CuAgN has an ML-estimated total thermal conductivity of 1.4 W/(m K) at room temperature. NbTiAs has an ML-estimated total thermal conductivity of 13 W/(m K) at room temperature.